Take the ML-estimated bandgap of AgGeIrS4 to be 1.7 electron volts.
CeGa₂B₂N features an ML-estimated electrical resistivity of 50 μΩ cm.